# Learned estimates of DFT results for real and hypothetical materials (not first-principles results)

[ML-r²SCAN with HSE06 band edges] Na2Sr3PaS6 in C2/m, S vacancy (remark: further charges may be stable): (0/-) defect level above the top of the valence band = 2.35 eV
[ML-HSE06] Cs2Te3 in Cmc21, interstitial H (remark: further charges may be stable): (0/-) defect level above the top of the valence band = 1.00 eV
[ML-r²SCAN with HSE06 band edges] ZrBaN2 in P4/nmm, no. 129, Al at the Zr position (remark: further charges may be stable): (0/-) defect level above the top of the valence band = 0.58 eV
[ML-r²SCAN+rVV10 with HSE06 band edges] thorium nitride iodide in P4/nmm, no. 129, Mn at the Th position (remark: further charges may be stable): (0/-) defect level above the top of the valence band = 0.52 eV